At the ML-hybrid DFT (HSE06) level, Hf on Y's site in Y3ScO6 [Cmc21] (remark: further charges may be stable) shows a transition level above valence band (0/-1) of 5.14 eV.
According to ML-hybrid DFT (HSE06), Zn on Cu's site in Cu2WO4 [P-1] (remark: further charges may be stable) has a transition level above valence band (0/-1) of 2.22 eV.
At the ML-r²SCAN with HSE06 band edges level, Si vacancy in BaAu2SiS4 [Pm] (remark: further charges may be stable) shows a transition level above valence band (0/-1) of 0.45 eV.
According to ML-DD-RSH-CAM, Al-site Cr (Cr_Al) in cubic spinel zinc thioaluminate (remark: further charges may be stable) has a transition level above valence band (0/-1) of 2.50 eV.
At the ML-r²SCAN+rVV10 with HSE06 band edges level, Se-site N (N_Se) in Ag3SbSe2S2 [C2] (remark: further charges may be stable) shows a transition level above valence band (0/-1) of 0.48 eV.
According to ML-r²SCAN with HSE06 band edges, N on the B site (N_B) in Sr3BN3 [P4/mmm] (remark: further charges may be stable) has a transition level above valence band (0/-1) of 1.23 eV.
According to ML-DD-RSH-CAM, an O vacancy defect (Vac_O) in Fr3Rb3Al2S3O3 [P21/c] (remark: further charges may be stable) has a transition level above valence band (0/-1) of 4.92 eV.
At the ML-hybrid DFT (HSE06) level, Sc on S's site in MgSc2S4 [Cmmm] (remark: further charges may be stable) shows a transition level above valence band (0/-1) of 2.25 eV.
According to ML-r²SCAN+rVV10 with HSE06 band edges, a Ga vacancy defect (Vac_Ga) in calcium selenogallate [Cccm] (remark: further charges may be stable) has a transition level above valence band (0/-1) of 0.97 eV.
At the ML-hybrid DFT (HSE06) level, P on the Se site (P_Se) in BeAlPSe [R3m] (remark: further charges may be stable) shows a transition level above valence band (0/-1) of 0.38 eV.
At the ML-r²SCAN+rVV10 with HSE06 band edges level, Se-site As (As_Se) in HoPSe4 [P-1] (remark: further charges may be stable; 4f levels left out) shows a transition level above valence band (0/-1) of 1.17 eV.
At the ML-r²SCAN+rVV10 with HSE06 band edges level, Te-site As (As_Te) in Cu3NbTe4 [P-43m] (remark: further charges may be stable) shows a transition level above valence band (0/-1) of 0.13 eV.
At the ML-hybrid DFT (HSE06) level, Si-site Al (Al_Si) in silicon nitride [Fd-3m] (remark: further charges may be stable) shows a transition level above valence band (0/-1) of 0.24 eV.
At the ML-DD-RSH-CAM level, Mg-site Li (Li_Mg) in Mg4HfN4 [P-43m] (remark: further charges may be stable) shows a transition level above valence band (0/-1) of 1.19 eV.
At the ML-r²SCAN with HSE06 band edges level, S-site Br (Br_S) in RbPt2S3 [R-3m] (remark: further charges may be stable) shows a transition level above valence band (0/-1) of 1.88 eV.
At the ML-r²SCAN with HSE06 band edges level, interstitial O in Sn3MoO6 [P21] (remark: further charges may be stable) shows a transition level above valence band (0/-1) of 0.80 eV.